Surrogate-model predictions

P4/mmm iron palladium (001)/F-43m indium arsenide (100) was studied in ML-estimated r2SCAN+rVV10 (remark: this method failed a lab check: work of separation), where its work of separation equals 2.73 J/m². P6_3/mmc nickel antimonide (10-11)/Fm-3m thorium mononitride (100) was studied in ML-estimated r2SCAN+rVV10, where its work of separation equals 2.52 J/m². Ibam Ba2ZnAs2 (110)/P4/nmm lanthanum copper oxyselenide (100) was studied in ML-estimated r2SCAN+rVV10, where its work of separation equals 0.75 J/m². Pm-3m ruthenium aluminide (100)/P-3m1 SrZn2P2 (0001) was studied in ML-estimated r2SCAN+rVV10 (remark: this method failed a lab check: work of separation), where its work of separation equals 3.34 J/m². Within ML-estimated r2SCAN+rVV10, P-3m1 TiTe2(0001) on P63/mmc MgMoN2(0001) (remark: this method failed a lab check: work of separation) is found to have a work of separation of 1.35 J/m². Pm-3m TiIr3(100) on P31c Si3N4(10-10) was studied in ML-estimated r2SCAN+rVV10 (remark: this method failed a lab check: work of separation), where its work of separation equals 3.51 J/m². P2_13 cobalt monosilicide (100)/P6_3/mmc Nb4AlC3 (0001) was studied in ML-estimated r2SCAN+rVV10, where its work of separation equals 4.39 J/m². Ni(111) on TaC(110) (rock salt structure) was studied in ML-estimated r2SCAN+rVV10 (remark: this method has passed no lab check, and failed one on pairs that react), where its work of separation equals 4.65 J/m². Within ML-estimated r2SCAN+rVV10, I4_1/a zirconium germanate (001)/Cmcm CsCuO (100) is found to have a work of separation of 0.74 J/m². Within ML-estimated r2SCAN+rVV10, R3c bismuth ferrite (11-20)/I4/mmm Ca4Sb2O (001) is found to have a work of separation of 1.23 J/m². Pnma Ru2Si (100)/Pmn2_1 Cu2HgSiS4 (010) was studied in ML-estimated r2SCAN+rVV10 (remark: this method failed a lab check: work of separation), where its work of separation equals 2.04 J/m². Within ML-estimated r2SCAN+rVV10, TiO2-ended barium titanate (001) with an aluminum (111) overlayer (remark: this method failed a lab check: a work of adhesion's change between two substrates) is found to have a work of separation of 1.49 J/m². P63/mmc Ti2GaN(0001) on P4/mbm RbAlF4(100) was studied in ML-estimated r2SCAN+rVV10 (remark: this method failed a lab check: work of separation), where its work of separation equals 0.66 J/m². Fm-3m mercury polonide (110)/Fd-3m ZrW2 (110) was studied in ML-estimated r2SCAN+rVV10, where its work of separation equals 3.12 J/m². Im-3m cesium (100)/Pnma AlO2H (100) was studied in ML-estimated r2SCAN+rVV10 (remark: this method failed a lab check: work of separation), where its work of separation equals 0.39 J/m². P63/mmc Sr(10-11) on P-6m2 LiPd(0001) was studied in ML-estimated r2SCAN+rVV10, where its work of separation equals 2.4 J/m².